Au5Cu2Al3YLaSr2 (Fmm2, orthorhombic) by ML-r2SCAN meta-GGA → best-axis ρλ 14.2 ×10⁻¹⁶ Ω m²
Pt4AlTl6 (P6_3mc, hexagonal) by ML-r2SCAN+rVV10 → best-axis ρλ 24.2 ×10⁻¹⁶ Ω m²
AuUGe (P6_3/mmc, hexagonal) by ML-r2SCAN meta-GGA → best-axis ρλ 28.8 ×10⁻¹⁶ Ω m²
CaBaNa (P4/nmm, tetragonal) by ML-r2SCAN+rVV10 → best-axis ρλ 29.4 ×10⁻¹⁶ Ω m²
PtMn4Sb8 (C2/m, monoclinic) by ML-r2SCAN+rVV10 → best-axis ρλ 20.2 ×10⁻¹⁶ Ω m²
AlZnCu4GaZr (P4/mmm, tetragonal) by ML-r2SCAN meta-GGA → best-axis ρλ 12.2 ×10⁻¹⁶ Ω m²
Co9Ta2Zr (R-3m, rhombohedral) by ML-r2SCAN meta-GGA → best-axis ρλ 13.9 ×10⁻¹⁶ Ω m²
La2NiIn (Cmcm) by ML-r2SCAN meta-GGA → best-axis ρλ 15.2 ×10⁻¹⁶ Ω m²
Sc6CSe5 (C2/m, monoclinic) by ML-r2SCAN meta-GGA → best-axis ρλ 18.1 ×10⁻¹⁶ Ω m²
Co2HfSiC (Cmcm, orthorhombic) by ML-r2SCAN meta-GGA → best-axis ρλ 25.2 ×10⁻¹⁶ Ω m²
SrTa2Al2Si2 (P4/nmm) by ML-r2SCAN meta-GGA → best-axis ρλ 15.6 ×10⁻¹⁶ Ω m²
Sn2TaHf3O2 (P3m1, trigonal) by ML-r2SCAN meta-GGA → best-axis ρλ 10.7 ×10⁻¹⁶ Ω m²
Ba2Ca2NSb2 (Cmme, orthorhombic) by ML-r2SCAN+rVV10 → best-axis ρλ 31.2 ×10⁻¹⁶ Ω m²
PtMn2CrN (Pbcm, orthorhombic) by ML-r2SCAN meta-GGA → best-axis ρλ 14.7 ×10⁻¹⁶ Ω m²
Ba8Se3S4 (C2/m) by ML-r2SCAN+rVV10 → best-axis ρλ 47.8 ×10⁻¹⁶ Ω m²
FeMn4Hf5 (P4/mmm, tetragonal) by ML-r2SCAN meta-GGA → best-axis ρλ 9.4 ×10⁻¹⁶ Ω m²